1. orthorhombic Al3Ag5Sn2S11 (Fdd2): ML-G0W0 with spin-orbit coupling estimated energy band gap 2.31 eV
2. tetragonal Mn4PoBi7F32 (113) surface (P4/mmm), from the bulk band edges: ML-HSE06 hybrid DFT ionization potential 6.66 eV
3. tetragonal WAlGe (P4/nmm): ML-r2SCAN meta-GGA (remark: without LO-TO splitting) highest optical phonon frequency at Γ 364 cm-1
4. orthorhombic MgBeH4 (Pnma), at 300 kelvin: ML-r2SCAN meta-GGA κ_L (isotopically pure) 4.7 W m-1 K-1
5. rhombohedral Na3Cu3As2 (10-11) surface (R-3m): ML-r2SCAN+rVV10 ionization potential 3.11 eV
6. I41md TaAs(001) on Fm-3m RbBr(100): ML-r2SCAN+rVV10 with HSE06 band edges (remark: this method failed a lab check) n-SBH 0.49 eV
7. monoclinic K2Mo3Te3O16 (Cm): ML-r2SCAN meta-GGA shear elastic modulus 21.9 GPa
8. Pnma GdScO3(110) on P63/mmc MoSe2(0001): ML-r2SCAN+rVV10 with HSE06 band edges (remark: 4f levels left out) valence band offset E_v(film) − E_v(substrate) -0.90 eV
9. orthorhombic Sr3Hg5Mn8O24 (102) surface (Pmc21): ML-r2SCAN meta-GGA ionization potential 5.46 eV
10. K2Se3(010) with a monoclinic MoO2(010) overlayer: ML-r2SCAN+rVV10 with HSE06 band edges (remark: this method failed a lab check) n-SBH 0.64 eV
11. SbScW2O8 (P2/c), at 300 K: ML-r2SCAN meta-GGA κ_L (isotopically pure) 3.00 W m-1 K-1
12. monoclinic Ru2Ga2Se3S (C2), Ru vacancy defect (VRu): ML-r2SCAN with HSE06 band edges (remark: further charges may be stable) acceptor level (0/−) above E_v 0.41 eV
13. Sc3Ir4Ga4 (I-43m): ML-r2SCAN meta-GGA room-temperature resistivity 154 μΩ·cm
14. CuPd(110) in contact with SrMoO4(001): ML-r2SCAN+rVV10 with HSE06 band edges n-SBH 1.20 eV
15. tetragonal Nb3Ir3Au2 (P42/n): ML-r2SCAN meta-GGA estimated energy band gap 0.00 eV
16. Sr2RhPd3Bi4 (P-4m2): ML-r2SCAN+rVV10 bare plasma frequency ω_pl 4.00 eV